an ML model of a dielectric-dependent hybrid + spin-orbit coupling predicts that the junction between KTaO$_3$ and PbHf$_{0.25}$Zr$_{0.75}$O$_3$ on SrSnO$_3$(001) (remark: this method failed a lab check) has a valence band lineup (KTaO$_3$ measured from PbZr$_{0.75}$Hf$_{0.25}$O$_3$) of -0.87 eV.